Estimated by a model fitted to DFT

Compound	Space group	Case	Method	Remark	Result
baddeleyite (ZrO2)	-	Re_{Zr}–S_{O} center	ML-predicted HSE06	-	association energy (Re_{Zr}⁻² + S_{O}⁻¹ -> (Re_{Zr}–S_{O})⁻³, positive if bound) 1 eV
hafnon (HfSiO4)	-	Sr_{Hf}–Y_{Si} center	ML-predicted HSE06	shallow levels aren't counted	(-2/-1) double acceptor level above the valence band 1.65 eV
monoclinic HfO2	P21/c	Ta on Hf's site next to W on Hf's site	estimated HSE06	shallow levels aren't counted	(-2/-1) double acceptor level above the valence band 5.34 eV
diamond-cubic Ge	Fd-3m	N on Ge's site next to interstitial Mn	surrogate HSE06	-	association energy (Fermi energy at mid-gap, positive if bound) 1.83 eV
zinc-blende ZnTe	-	Fe_{Zn}–V_{Zn} center	ML-predicted HSE06	-	association energy (Fermi energy at mid-gap, positive if bound) 0.03 eV
wurtzite ZnO	P63mc, hexagonal	C_{Zn}–Cl_{O} center	ML-HSE06	-	association energy (Fermi energy at the conduction band edge, positive if bound) 1 eV
zinc-blende GaP	-	La_{Ga}–S_{P} center	estimated HSE06	-	association energy (La_{Ga}⁰ + S_{P}⁺¹ -> (La_{Ga}–S_{P})⁺¹, positive if bound) 0.24 eV
h-BN	P63/mmc, hexagonal	Be_{B}–Cr_{i} center	surrogate HSE06	shallow levels aren't counted	(-1/0) acceptor level above the valence band 4.98 eV